Predictions of a model fitted to DFT for real and hypothetical materials

| formula | space group | system | functional | remark | result |
|---|---|---|---|---|---|
| amorphous Ge27.3Al7.3O65.5 | - | - | ML-r2SCAN with HSE06's shift | a learned potential made the glass; this method failed a lab check | estimated band gap energy by the Tauc method 4.6 eV |
| Rb4FeSi2O7 | P-1 | (01-1) surface, from the bulk band edges | ML-HSE06 hybrid DFT | - | valence band maximum below the vacuum level 3.2 eV |
| amorphous Sm0.8Er0.2O1.5 on GaN | - | - | ML-r2SCAN with hybrid band edges | a learned potential made the glass; this method failed a lab check; 4f levels left out | conduction-band offset ΔEc (Sm0.8Er0.2O1.5 minus GaN) 1.2 eV |
| AlWB2O6 | R-3, #148 | - | ML-HSE06 hybrid DFT | - | estimated band gap Eg 3.8 eV |
| Cr3Ge on InAs(001) | - | - | ML-r2SCAN with HSE06 band edges | this method failed a lab check | n-type barrier height -0.3 eV |
| Au2Pt4Bi3MnSr6 | P4/mmm, #123 | - | ML-r2SCAN+rVV10 | - | B0 58 GPa |
| PbCu2La2S5 | Cc, #9 | - | ML-r2SCAN meta-GGA | - | electron band mass 1.1 mₑ |
| RuSe2 | P63/mmc, #194 | T/K = 300 | ML-r2SCAN+rVV10 | - | isotopically pure lattice thermal conductivity 34 W/(m K) |